Properties predicted by machine learning for materials that may not exist (not simulated directly).

β-AlIn0.25Ga0.75O3/β-Al1.5In0.5O3 on β-Al1.25In0.5Ga0.25O3(−201) / an ML model of a dielectric-dependent hybrid + spin-orbit coupling (remark: this method failed a lab check) / conduction band lineup (β-Al1.5In0.5O3 measured from β-AlIn0.25Ga0.75O3) 0.4 eV
junction between PbTi0.75Sn0.25O3 and LaY0.5Al0.5O3, coherently strained to (001)-oriented Sr0.5Pb0.5ZrO3 / an ML model of a dielectric-dependent hybrid + spin-orbit coupling (remark: this method failed a lab check) / conduction band lineup (LaAl0.5Y0.5O3 measured from PbSn0.25Ti0.75O3) 3.2 eV
junction between SrHf0.75Zr0.25O3 and YLu0.75Ga0.25O3, coherently strained to (001)-oriented Ba0.5Sr0.5ZrO3 / an ML model of a dielectric-dependent hybrid + spin-orbit coupling (remark: this method failed a lab check) / conduction band lineup (YGa0.25Lu0.75O3 measured from SrZr0.25Hf0.75O3) 0.3 eV
junction between β-In0.25Al0.75GaO3 and β-Lu0.75Al1.25O3, coherently strained to (−201)-oriented β-Al1.25Ga0.75O3 / an ML model of a dielectric-dependent hybrid + spin-orbit coupling (remark: this method failed a lab check) / conduction band lineup (β-Al1.25Lu0.75O3 measured from β-Al0.75In0.25GaO3) 1.4 eV